a-Pr₀.₈Mg₀.₂O₁.₉/InAlAs₂ interface | ML-r2SCAN with hybrid band edges (remark: a learned potential made the glass; this method failed a lab check; 4f levels left out) | conduction band offset (barrier for electrons): 1.81 eV
Y₃RhGa₃ [#12] | ML-r²SCAN | free-carrier plasma frequency: 2.48 eV
P4/nmm WO₃ (001)/P4̄m2 InGaP₂ (100) [zincblende (110)] interface | ML-r2SCAN+rVV10 (remark: this method failed a lab check) | work of separation: 0.59 J m⁻²
Ti4CrCo3 [P4/mmm] | ML-r²SCAN | predicted E_gap: 0.00 eV
Zr₂ON₂ [#216], oxygen interstitial (Oᵢ), growth conditions most conducive to defect formation | ML-r2SCAN with HSE06 band edges (remark: further charges may be stable) | formation energy for E_F in the middle of the band gap: 3.07 eV
CaCo₂Si₃ [#63] | ML-r²SCAN | shear modulus μ: 76 GPa
Zr₂Ag on AlGaN₂ (0001) | ML-r2SCAN with HSE06 band edges (remark: this method failed a lab check) | n-type Schottky barrier height: 1.49 eV
NiV3O6 [R3] | ML-r²SCAN | predicted E_gap: 0.05 eV
P4/mmm CuAu (001)/Fm3̄m Ir (100) interface | ML-r2SCAN+rVV10 (remark: this method failed a lab check) | work of separation: 4.90 J m⁻²
Ba₄Ga₂O₇ [#14], barium-site potassium (KBa) | ML-DD-RSH-CAM (remark: further charges may be stable) | ε(0/1−) − E_v: 1.93 eV
La0.5Bi0.5ScO3/CaZrO3 on SrTi0.5Ge0.5O3(001) | an ML model of a dielectric-dependent hybrid + spin-orbit coupling (remark: this method failed a lab check) | CBO (second layer relative to the first layer): 1.14 eV
CdSe/Zn0.0625Cd0.9375Se on GaSb(110) | ML-HSE06 + spin-orbit coupling (remark: this method failed a lab check) | VBO (first layer relative to the second layer): 0.01 eV
Ti₄P₃ on GaN (0001̄) | ML-r²SCAN | energy per unit interface area: 0.65 J m⁻²
TaPtTe₅ bilayer | ML-r2SCAN+rVV10 (remark: this method failed a lab check) | work of separation: 0.348 J m⁻²
MgCdO₂ [#122] | ML-r²SCAN | ε_∞: 3.86
Sr₂BaCu₂O₄Cl₂ [#139] | ML-r²SCAN | average electron effective mass: 0.91 m_e